Estimates for ideal, clean interfaces

Q: What does estimated r²SCAN+rVV10 give for P4_2/nmc Nb4O5(100) covered by I4/mcm W5Si3(110)?
A: The work of separation is 3.76 J/m².

Q: What does estimated r²SCAN+rVV10 give for Pm-3m TbZn(100) on Fm-3m Pt(111)?
A: The work of separation is 4.98 J/m².

Task: estimate the estimated r²SCAN+rVV10 result for Pbca ZnSb(100) covered by P6_3/mmc Ti2GaC(0001) (remark: this method failed a lab check: work of separation).
Answer: work of separation 3.05 J/m²

Task: estimate the estimated r²SCAN+rVV10 result for I4/mcm CoSn2(100) on Pm-3m NbIr3(110).
Answer: work of separation 3.55 J/m²

Task: estimate the estimated r²SCAN+rVV10 result for P4/nmm BaHI(001) covered by Fm-3m RbBr(100).
Answer: work of separation 0.23 J/m²

Q: What does estimated r²SCAN+rVV10 give for V(110) on IrO2(101) (rutile structure) (remark: this method has passed no lab check, and failed one on pairs that react)?
A: The work of separation is 6.3 J/m².

Q: What does estimated r²SCAN+rVV10 give for Fm-3m GdSb(100) covered by P6_3/mmc Ta2AlC(0001)?
A: The work of separation is 3.11 J/m².

Q: What does estimated r²SCAN+rVV10 give for P2_1/c NdSe2(100) covered by Cmce Ba2PdF6(100)?
A: The work of separation is 1.26 J/m².

Q: What does estimated r²SCAN+rVV10 give for P4/mmm MnAl(201) on Pnma Pt3Ge2(101)?
A: The work of separation is 3.11 J/m².

Q: What does estimated r²SCAN+rVV10 give for Pmmn Cu3Sn(100) covered by P6_3/mmc Ti3AlC2(0001)?
A: The work of separation is 3.56 J/m².

Q: What does estimated r²SCAN+rVV10 give for R-3m LiPb(10-11) covered by Fm-3m Al(100)?
A: The work of separation is 1.09 J/m².

Task: estimate the estimated r²SCAN+rVV10 result for R-3m CaCN2(11-20) covered by Cmcm YGe3(010) (remark: this method failed a lab check: work of separation).
Answer: work of separation 0.92 J/m²

Task: estimate the estimated r²SCAN+rVV10 result for P4_2/mnm MoO2(001) covered by I4/mcm Co2B(101).
Answer: work of separation 2.18 J/m²

Q: What does estimated r²SCAN+rVV10 give for Pnma GeSe(100) covered by Fm-3m CeO2(111)?
A: The work of separation is 0.61 J/m².

Q: What does estimated r²SCAN+rVV10 give for I4/mmm Ca4Bi2O(001) covered by I4/mcm Hf2Si(001) (remark: this method failed a lab check: work of separation)?
A: The work of separation is 1.55 J/m².

Q: What does estimated r²SCAN+rVV10 give for P4/mcc NbTe4(100) on P213 RuGe(100) (remark: this method failed a lab check: work of separation)?
A: The work of separation is 1.34 J/m².